Estimates, from a fitted model

# ML-estimated melting point [kelvins]; ML-estimated compression modulus [gigapascals]; ML-estimated highest optical mode frequency [meV]; ML-estimated room-temperature thermal conductivity [W/(cm K)]; ML-estimated modulus of elasticity [GPa]
S0.34O0.66: 205, 6.8, 162, 0.0339, 12.6
Ba3TiAg2O6: 1585, 80, 84.2, 0.0118, 92
CaZn: 930, 34, 21.7, 0.68, 43.2
Ba4F6Se: 1565, 52, 41.0, 0.0200, 66
HfBr4 (P2/c): 693, 12, 32.4, 0.0096, 17.1
NbFeBr5Cl3: 558, 14, 47.6, 0.0107, 20.2
Se0.98O0.02: 454, 14, 38.3, 0.0117, 24.3
K3LaI6: 825, 11, 18.7, 0.0058, 13.9